ML-r2SCAN+rVV10 predicts that BaNa₄Sb₁₆Te₂₁ (Pc) (remark: without LO-TO splitting) has a highest phonon wavenumber at q = 0 (without LO–TO splitting) of 194 cm^-1.
ML-r2SCAN predicts that Ca6Ta4Al4Si3Ni12Pt2 (R-3m) has a shear modulus of elasticity of 64 GPa.
ML-r2SCAN+rVV10 predicts that amorphous Ag74Zn18In8 oxide (remark: a learned potential made the glass) has an E of 64 GPa.
ML-r2SCAN predicts that amorphous GeTe₃ (remark: a learned potential made the glass) has an ε(0) of 28.2.
ML-r2SCAN+rVV10 gives amorphous Ba82Al18 oxide (remark: a learned potential made the glass) an energy of formation of -2.96 eV per atom.
ML-r2SCAN+rVV10 with HSE06 band edges predicts that the TiN (110)/single-layer InSe contact (remark: this method failed a lab check) has an electron barrier height of 0.64 eV.
ML-HSE06 with spin–orbit coupling gives the junction between ZnO and Mg₀.₁₂₅Cd₀.₁₂₅Zn₀.₇₅O, (10−10) orientation, at the in-plane lattice constant of Mg₀.₁₂₅Zn₀.₈₇₅O (remark: this method failed a lab check) a conduction band discontinuity ΔEc (positive if higher in the second layer) of -0.14 eV.
ML-r2SCAN+rVV10 gives CH₃PH₃AsO₂·H₂O (P2₁) a shear modulus of elasticity of 6.5 GPa.
ML-r2SCAN+rVV10 gives amorphous tantalum zirconium hafnium oxide (Zr/(Ta+Zr+Hf) = 0.19, Hf/(Ta+Zr+Hf) = 0.13) (remark: a learned potential made the glass) an E of 104 GPa.
ML-HSE06 gives C₁₃H₉AgN₄O₃ (Cc) an electronic contribution to the dielectric constant of 3.11.
an ML model of the study of adsorption in HSE06+D4 (starting from r2SCAN's structures) predicts that O₄SnSr₂(0 0 1) surface (I4₁/acd) has a ΔE_H* (HSE06+D4) of 0.59 eV.
ML-r2SCAN+D4 predicts that GaIS(0001) surface (P3m1) has a γ_surf of 0.08 J/m^2.